Machine-learning estimates, not calculations

{"compound": "α-BeO", "system": "Fe(Be)–Hf(Be)", "method": "ML-DFT-HSE06", "binding energy of the complex (positive means attraction) for (Fe(Be)–Hf(Be))^0 from Fe(Be)^0 + Hf(Be)^0 [eV]": 1.65}
{"compound": "monoclinic Ga2O3", "system": "Mo(Ga)–Zn(Ga)", "method": "ML-estimated DFT-HSE06", "remark": "shallow levels aren't counted", "(+1/0) CTL above the VBM [eV]": 2.48}
{"compound": "orthorhombic F3Y", "space_group": "Pnma", "system": "Ta diffusing interstitially, doubly positive", "method": "ML-estimated DFT-r2SCAN", "migration barrier [eV]": 1.64}
{"compound": "rutile GeO2", "space_group": "P42/mnm", "system": "In on Ge's site next to W on Ge's site", "method": "ML-estimated DFT-HSE06", "remark": "shallow levels aren't counted", "acceptor ionization energy (0/-1) [eV]": 3.73}
{"compound": "alpha-Ge", "system": "W(Ge)–Cu(i)", "method": "ML-DFT-HSE06", "binding energy of the complex (positive means attraction) for (W(Ge)–Cu(i))^+2 from W(Ge)^+1 + Cu(i)^+1 [eV]": -0.04}
{"compound": "In2O3", "space_group": "Ia-3", "system": "Sn migration by the interstitial mechanism, bixbyite, charge 0", "method": "ML-predicted DFT-r2SCAN", "migration barrier [eV]": 1.4}
{"compound": "Cu2O", "space_group": "Pn-3m", "system": "Ga(Cu)–V(Cu)", "method": "estimated DFT-HSE06", "binding energy of the complex (positive means attraction) for EF at the CBM [eV]": 0.13}
{"compound": "zinc-blende GeSi", "system": "Lu(Ge)–V(Ge), an ordered alloy", "method": "ML-DFT-HSE06", "binding energy of the complex (positive means attraction) for EF at midgap [eV]": 1.22}
{"compound": "alpha-quartz O2Si", "space_group": "P3221", "system": "F(O)–Na(i)", "method": "ML-estimated DFT-HSE06", "remark": "shallow levels aren't counted", "(0/-2) CTL above the VBM [eV]": 7.59}
{"compound": "HfZrO4", "space_group": "Pc", "system": "In on Hf's site next to Si on Hf's site, an ordered alloy", "method": "ML-DFT-HSE06", "binding energy of the complex (positive means attraction) for neutral pair from neutral constituents [eV]": 0.82}
{"compound": "rhombohedral FOY", "space_group": "R-3m", "system": "C diffusing interstitially, net charge 0", "method": "ML-estimated DFT-r2SCAN", "migration barrier [eV]": 1.56}
{"compound": "molybdenite (MoS2)", "space_group": "P63/mmc", "system": "Be(Mo)–Na(i)", "method": "estimated DFT-HSE06", "remark": "shallow levels aren't counted", "acceptor ionization energy (0/-1) [eV]": 0.12}
{"compound": "zinc-blende CdTe", "space_group": "F-43m", "system": "I on Te's site next to Na on Cd's site", "method": "surrogate DFT-HSE06", "binding energy of the complex (positive means attraction) for (I(Te)–Na(Cd))^0 from I(Te)^+1 + Na(Cd)^-1 [eV]": 0.62}
{"compound": "wurtzite GaN", "space_group": "P63mc", "system": "Sr(Ga)–F(i)", "method": "ML-estimated DFT-HSE06", "binding energy of the complex (positive means attraction) for (Sr(Ga)–F(i))^0 from Sr(Ga)^-1 + F(i)^+1 [eV]": 1.26}
{"compound": "monoclinic HfO2", "space_group": "P21/c", "system": "As on Hf's site next to N on O's site", "method": "surrogate DFT-HSE06", "binding energy of the complex (positive means attraction) for neutral pair from neutral constituents [eV]": 3.13}
{"compound": "alpha-Al2O3", "system": "Ge(Al)–Te(O)", "method": "ML-predicted DFT-HSE06", "binding energy of the complex (positive means attraction) for (Ge(Al)–Te(O))^-1 from Ge(Al)^-1 + Te(O)^0 [eV]": 0.85}
{"compound": "garnet Al5O12Y3", "space_group": "Ia-3d", "system": "In diffusing interstitially, singly positive", "method": "ML-estimated DFT-HSE06", "migration barrier [eV]": 0.73}
{"compound": "rutile O2Ti", "space_group": "P42/mnm", "system": "Mg(Ti)–Zr(Ti)", "method": "ML-estimated DFT-HSE06", "binding energy of the complex (positive means attraction) for (Mg(Ti)–Zr(Ti))^-2 from Mg(Ti)^-2 + Zr(Ti)^0 [eV]": -0.07}
{"compound": "zinc-blende GaSb", "system": "Mo(Ga)–Cr(i)", "method": "ML-DFT-HSE06", "binding energy of the complex (positive means attraction) for neutral pair from neutral constituents [eV]": 0.63}
{"compound": "4H-CSi", "space_group": "P63mc", "system": "P(Si)–Be(i)", "method": "surrogate DFT-HSE06", "binding energy of the complex (positive means attraction) for EF at the VBM [eV]": -1.1}
{"compound": "monoclinic ZrO2", "space_group": "P21/c", "system": "Sn on Zr's site next to a vacancy of O", "method": "ML-predicted DFT-HSE06", "binding energy of the complex (positive means attraction) for neutral pair from neutral constituents [eV]": 1.98}
{"compound": "wurtzite OZn", "space_group": "P63mc", "system": "Nb(Zn)–V(O)", "method": "ML-estimated DFT-HSE06", "remark": "shallow levels aren't counted", "(+2/+1) CTL above the VBM [eV]": 1.92}
{"compound": "β-Si3N4", "space_group": "P63/m", "system": "Mn on Si's site next to O on N's site", "method": "ML-estimated DFT-HSE06", "remark": "shallow levels aren't counted", "(+1/0) CTL above the VBM [eV]": 1.11}
{"compound": "zinc-blende SZn", "space_group": "F-43m", "system": "Ti diffusing interstitially, doubly positive", "method": "surrogate DFT-HSE06", "migration barrier [eV]": 1.31}